ML-r2SCAN+rVV10 gives Pa-3 RuS2(100) on P63mc AlN(10-10), fit 2 (remark: this method failed a lab check) a work of separation of 1.46 J/m².
ML-r2SCAN+rVV10 predicts that the trigonal HfTe₂(0001)/cubic ThN(100) interface (remark: this method failed a lab check) has a work of separation of 1.40 J/m².
ML-r2SCAN+rVV10 predicts that the rhombohedral PdCoO₂(01-12)/α-Ta(110) interface (remark: this method failed a lab check) has a work of separation of 4.09 J/m².
ML-r2SCAN+rVV10 predicts that the cubic NaCl(110)/trigonal GeO₂(10-11) interface (remark: this method failed a lab check) has a work of separation of 0.74 J/m².
ML-r2SCAN+rVV10 gives the orthorhombic Pd₂B(010)/tetragonal Pd₄S(001) interface (remark: this method failed a lab check) a work of separation of 3.23 J/m².
ML-r2SCAN+rVV10 gives the tetragonal CuGaSe₂(101)/C-type Lu₂O₃(110) interface (remark: this method failed a lab check) a work of separation of 0.90 J/m².
ML-r2SCAN+rVV10 gives the face-centered cubic Pt(100)/cubic PbSe(111) interface (remark: this method failed a lab check) a work of separation of 1.68 J/m².
ML-r2SCAN+rVV10 gives P42/mnm TiO2(101) on P21 Se2O5(001) (remark: this method failed a lab check) a work of separation of 1.01 J/m².
ML-r2SCAN+rVV10 gives the tetragonal Sr₄As₂O(101)/cubic BeS(110) interface (remark: this method failed a lab check) a work of separation of 0.66 J/m².
ML-r2SCAN+rVV10 predicts that the hexagonal Ti₂AlC(0001)/rhombohedral BaTiO₃(11-20) interface (remark: this method failed a lab check) has a work of separation of 2.77 J/m².
ML-r2SCAN+rVV10 gives the rhombohedral ScCl₃(0001)/tetragonal ZnGa₂Te₄(001) interface, coincidence cell 2 (remark: this method failed a lab check) a work of separation of 0.16 J/m².
ML-r2SCAN+rVV10 predicts that the face-centered cubic Ag(111)/tetragonal TiH₂(101) interface (remark: this method failed a lab check) has a work of separation of 1.73 J/m².
ML-r2SCAN+rVV10 predicts that the cubic Laves phase YPt₂(110)/monoclinic Zn₂V₂O₇(021) interface (remark: this method failed a lab check) has a work of separation of 2.42 J/m².
ML-r2SCAN+rVV10 gives P-3m1 La2O3(0001) on I41/amd CaCrO4(100) (remark: this method failed a lab check) a work of separation of 0.79 J/m².
ML-r2SCAN+rVV10 predicts that the body-centered cubic Li(100)/tetragonal ZnP₂(001) interface (remark: this method failed a lab check) has a work of separation of 1.34 J/m².
ML-r2SCAN+rVV10 predicts that the L12 NbRh₃(100)/tetragonal RuIn₃(100) interface (remark: this method failed a lab check) has a work of separation of 3.57 J/m².